# Estimates from a network trained on simulations (not simulated directly)

We ran ML-r2SCAN+rVV10 on tetragonal CdSiAs2(110) on top of orthorhombic Pd3Te2(021) and found that its shortest interatomic distance across the interface is 2.34 Å. We ran ML-HSE on monoclinic Ba8Te3SO4 [P21] and found that its average acoustic velocity is 2.09 km/s. When orthorhombic Al4SnGeSb4 [Pnma] is calculated with ML-r2SCAN+rVV10, the c-axis hole mass mh,c is 0.70 mₑ. We ran ML-r2SCAN+rVV10 and r2SCAN on rhombohedral Mg2TeSe [R3m] and found that its αe is 0.63. We ran ML-r²SCAN on orthorhombic LaPdGa2 [Pmmn] and found that its ε2^inter(2 eV) is 16.1. When cubic LaCu3Sc4O12 [Im-3] is calculated with ML-r2SCAN+U, the lattice vibrational free energy at 298 K is 45 meV per atom. When monoclinic CaMo2O7 [P21/c] (300 K) is calculated with ML-r²SCAN, the lattice part of the thermal conductivity along c is 0.75 W/m·K. When tetragonal CsHoTeF8 [P42/mmc] is calculated with ML-r²SCAN, the mean longitudinal optical phonon energy is 37.4 meV. We ran ML-r²SCAN on orthorhombic MgInCrS4 [Imma] (300 K) and found that its lattice part of the thermal conductivity along c is 8.6 W/m·K. We ran ML-r2SCAN+U on monoclinic Ni3Zr10O30 [C2/m] and found that its atomic volume is 11.6 Å³ per atom. We ran ML-r²SCAN on cubic Ag3PdN [Pm-3m] and found that its lattice vibrational free energy at 600 K is -186 meV per atom. We ran ML-r²SCAN on monoclinic Zr6Rh2N [C2/m] and found that its bandwidth of hyperbolic dispersion is 0.000 eV. When orthorhombic Ba2MgWN4 [Pmn21] is calculated with ML-r2SCAN shifted to the HSE06 gap, the long-wavelength Δn is 0.054. We ran ML-r²SCAN on tetragonal TiMnRhAg [I-4m2] and found that its elastic stiffness C12 is 125 GPa. We ran ML-r²SCAN on monoclinic La2Ag2O2SeTe [P21/c] and found that its electron-polaron binding energy Eb is 39 meV. When trigonal MgBi2Te4 [P-3] is calculated with ML-r2SCAN+rVV10, the electron DOS mass mde is 0.48 mₑ. When trigonal Zn6In3Sb8IrAu2 [P-3m1] is calculated with ML-r2SCAN+rVV10, the ε2^inter(5 eV) is 6.63. When tetragonal Ni2RhAl3 [P4/mmm] is calculated with ML-r²SCAN, the reflectivity (633 nm) is 48.1 %. We ran ML-r2SCAN+rVV10 on Lu6Te2S [C2/m] and found that its ρλ product along the best axis is 20.3 ×10⁻¹⁶ Ω m². When tetragonal Fe3MgGa12 [P4/mmm] is calculated with ML-r²SCAN, the ε2^inter(1.25 eV) is 44.7. We ran ML-r2SCAN+U shifted to the HSE06 gap on triclinic Ni2ZnTi3(PO4)6 [P1] and found that its direct absorption onset at α = 1 μm⁻¹ is 4.19 eV. When orthorhombic Ba3Li3Pu2NpSe9 [Imm2] is calculated with ML-r2SCAN+rVV10, the elastic stiffness C11 is 82 GPa. We ran ML-r²SCAN on tetragonal Y4FeN4 [I4/m] and found that its elastic stiffness C66 is 98.5 GPa. We ran ML-DD-r2SCANH with spin-orbit coupling on SrMgAsH [P4/nmm] and found that its DD-r²SCANH Eg(min. direct) − Eg(fundamental) is 0.176 eV.